Neural-network predictions for possibly hypothetical materials (not calculations)

We ran ML-r2SCAN0 on O₁₆SnTi₇ (P2₁/m, no. 11) and found that its high-frequency dielectric constant is 5.2.
We ran ML-r2SCAN meta-GGA on the 6H-SiC(0001̄)/Ti₂Ga₃ interface and found that its γ_int is 1.6 J/m².
We ran ML-r2SCAN meta-GGA on the Ra–Sb antisite pair in F₅RaSb (Pbcm, no. 57) (charge: 0) and found that its formation energy of a close antisite pair is 1.4 eV.
When AcZrNbO6 (P-31c) is calculated with ML-r2SCAN meta-GGA, the high-frequency dielectric constant is 4.2.
We ran ML-GW (G0W0 from r2SCAN) on MoO₅Sr₂ (I4/mcm, no. 140) and found that its predicted E_gap is 4.3 eV.
When the B₄CY₂ (120) surface (Pbam, no. 55) is calculated with ML-DFT (PBEsol), the specific surface energy is 1.9 J/m².
When Ga(010) bonded to MoC(101̄1) (tungsten carbide type) is calculated with ML-r2SCAN+rVV10 (remark: this method failed a lab check), the work of separation is 2.8 J/m².
We ran ML-r2SCAN meta-GGA on the (021) surface of MnZn9Ga2Ni4Rh8 (C2) and found that its specific surface energy is 1.9 J/m².
When Al₃Ga₃NiO₁₂Ti (Ia3̄, no. 206) is calculated with ML-r2SCAN meta-GGA, the ΔHf is -2.6 eV/atom.
We ran ML-r2SCAN meta-GGA on HfPtRh₂ (P4/mmm, no. 123) and found that its predicted E_gap is 0.0 eV.
We ran ML-HSE06 hybrid DFT on interstitial Cu in AuGeAs (C2) (remark: further charges may be stable) and found that its (+/0) defect level above the top of the valence band is 0.4 eV.
When the AgAsBInSe₂ (001) surface (Imm2, no. 44) is calculated with ML-r2SCAN meta-GGA, the specific surface energy is 0.4 J/m².
We ran ML-r2SCAN+rVV10 on NiAl(110) on YVO4(110) (zircon structure) (remark: this method failed a lab check) and found that its work of separation is 0.8 J/m².
We ran an ML model of a dielectric-dependent hybrid + spin-orbit coupling on the CaHfO₃/LaAl₀.₇₅Y₀.₂₅O₃ interface, pseudomorphic on La₀.₅Y₀.₅Al₀.₂₅Lu₀.₇₅O₃(001) (remark: this method failed a lab check) and found that its band offset CBM(LaAl₀.₇₅Y₀.₂₅O₃) − CBM(CaHfO₃) is -0.1 eV.
We ran ML-r2SCAN meta-GGA on SSe₄Zn₅ (R3m, no. 160) (T = 300 K) and found that its lattice thermal conductivity without isotope scattering is 16 W m⁻¹ K⁻¹.
We ran ML-r2SCAN meta-GGA on the As₂Se₄Y₇Zn (112) surface (I4mm, no. 107) and found that its E_vac − EF is 3.0 eV.
We ran ML-r2SCAN meta-GGA on a neutral Zn vacancy in Cu4Zn3Al (I4/mmm) (Zn-rich) and found that its E_form is 0.7 eV.
When the InGaN (31.25% In)/Mg₀.₁₈₇₅Cd₀.₀₆₂₅Zn₀.₇₅O interface, pseudomorphic on In₀.₃₁₂₅Ga₀.₆₈₇₅N(0001) is calculated with ML-HSE06 + spin-orbit coupling (remark: this method failed a lab check), the band offset VBM(In₀.₃₁₂₅Ga₀.₆₈₇₅N) − VBM(Mg₀.₁₈₇₅Cd₀.₀₆₂₅Zn₀.₇₅O) is 0.3 eV.
When α-In₂Se₃ monolayer (tetrahedral In down) on a Zr(0001) electrode is calculated with ML-r2SCAN+rVV10, the work of adhesion W_adh for rigid separation is 5.8 J/m².
We ran ML-r2SCAN meta-GGA on SrCaHfPtO6 (P-1) and found that its modulus of rigidity is 83 GPa.
When Co₈Ni₃Ta (R3m, no. 160) is calculated with ML-r2SCAN meta-GGA, the modulus of rigidity is 89 GPa.
We ran ML-r2SCAN meta-GGA on CuRh₂S₄ (Fd3̄m, no. 227) and found that its electrical resistivity at 300 K is 196 μΩ-cm.
When CdSB₄·5H₂O (P1̄, no. 2) is calculated with ML-HSE06 hybrid DFT, the predicted E_gap is 5.7 eV.
We ran ML-r2SCAN with HSE06 band edges on the Cl_{O} defect in yttrium vanadate (Cmcm, no. 63) (at the allowed chemical potentials that minimize its formation energy) (remark: further charges may be stable) and found that its formation energy for EF in the middle of the band gap is 0.6 eV.
When amorphous Ge15Sb14Ga9Se62 is calculated with ML-r2SCAN+rVV10 (remark: a learned potential made the glass), the elastic modulus (E) is 20 GPa.
We ran ML-r2SCAN meta-GGA on the Pd₅Te₃ (011) surface (C2/c, no. 15) and found that its specific surface energy is 0.5 J/m².
We ran ML-r2SCAN+rVV10 on bilayer MnCuP2Se6 (remark: this method failed a lab check) and found that its work of separation is 0.27 J/m².
When CaS(100) covered by Ba₃SnO(111) is calculated with ML-r2SCAN+rVV10 (remark: this method failed a lab check), the work of separation is 0.7 J/m².
We ran ML-r2SCAN meta-GGA on ThTaN3 (R-3c) and found that its effective mass of holes is 0.6 m0.
We ran ML-r2SCAN meta-GGA on SmBa on amorphous HfO2 with 7 O/nm² between them (remark: a learned potential made the glass) and found that its work of adhesion Wad for rigid separation is 3.1 J/m².
We ran ML-HSE06 hybrid DFT on Ga₄O₉Zn₃ (Cmm2, no. 35) and found that its ΔHf is -1.8 eV/atom.
We ran ML-r2SCAN meta-GGA on HfNiIrIn (P-6m2) and found that its ΔHf is -0.5 eV/atom.